Task: estimate the ML-r²SCAN with HSE06 band edges result for magnesium on the indium site (Mg_In) in triclinic In(SeO3)(OH) [P-1, triclinic] (in the growth that favours it most) (remark: further charges may be stable).
Answer: formation energy with Fermi level in mid gap 0.24 eV

Q: What does ML-r²SCAN give for the intermetallic V$_3$Pd$_3$Pt$_{10}$(010) surface [Iba2]?
A: The surface energy is 1.80 J/m2.